# Output of a DFT surrogate (not simulated directly)

With ML-r2SCAN meta-GGA, we obtain for tetragonal CaIr₂Ga₂ intermetallic (P4/nmm) a N(E_F) with SOC of 0.35 per eV per atom.
With ML-r2SCAN meta-GGA, we obtain for Na2TlHgF8 (Pmmm) a N(E_F) with SOC of 0.39 per eV per atom.
Calculations on hexagonal Ba₂PdCuSn₂ intermetallic (P6̄m2) with ML-r2SCAN+rVV10 yield a N(E_F) with SOC of 0.62 per eV per atom.
Calculations on cubic MgPdPtAg intermetallic (F4̄3m) with ML-r2SCAN meta-GGA yield a N(E_F) with SOC of 0.25 per eV per atom.